These calculated values have been blurred a little, so none is exact.

Our approximate hybrid DFT (HSE06) estimate of the segregation energy (from the interior of Si0.25Ge0.75) for Sn substituting for Ge or Si at the interface of Ge grown on Si0.25Ge0.75(001) (sheet concentration of 1.59×10¹⁴ atoms/cm²) (remark: the alloy is an ordered stand-in) is 0.0 eV.
System: interfacial Li_i in Si0.5Ge0.5/Si(111) (sheet concentration of 0.65×10¹⁴ atoms/cm²) (remark: the alloy is an ordered stand-in); functional: approximate DFT (r2SCAN); segregation energy (from the interior of Si0.5Ge0.5): about 0.03 eV.
The segregation energy (from the interior of Ge) obtained with approximate hybrid DFT (HSE06) for O as an interstitial at the interface of Si0.5Ge0.5 on Ge(001) (1.55×10¹⁴ per cm²) (remark: the alloy is an ordered stand-in) is about -1.8 eV.
The entry for the Ge/Si(111) heterojunction with Al on an interfacial Ge or Si site (sheet concentration of 1.95×10¹⁴ atoms/cm²) records the approximate hybrid DFT (HSE06) segregation energy (from the interior of Ge) as about 0.14 eV.
For the F interstitial at the interface between Ge and the Si(110) substrate (sheet concentration of 1.59×10¹⁴ atoms/cm²), we find the approximate DFT (r2SCAN) segregation energy (from the interior of Ge) to be 0.02 eV.
Result for Ge in place of Al or In at the interface of In0.5Al0.5As on InP(001) (1.43×10¹⁴ per cm²), approximate hybrid DFT (HSE06) level, segregation energy (from the interior of In0.5Al0.5As): about 0.0 eV.
